Estimates, from a fitted model

Columns: ML-estimated volume per atom [Å³/atom]; ML-estimated linear expansion coefficient [10⁻⁶/K]
Tl6Cu(SeO5)2, 18.2 22.5
Ce2GeSeO4, 16.3 9.4
Ge16H22Br8Se, 18.6 26.0
H2C3SNO, 12.0 26.8
cubic Zn0.1Hg0.9Te (F-43m), 33 5.4
LiFeCdGe, 15.0 19.1
K3Ag0.1Hg0.9N5O11, 15.1 31.1
Si2Ni7H6O14, 8.9 12.2
Sr2Al2Pb2O9 (Pbcn), 13.3 8.9
Ba3Sc2WO9, 14.0 9.1
Dy3GaP, 24 10.5
BaMgC2N4, 14.2 14.2
BaI2O4, 19.6 23.0
orthorhombic LiLa4NdO8 (Cmmm), 14.8 14.0
Mn3P2O10, 11.2 8.3
Cr2Sn3O6, 14.2 9.2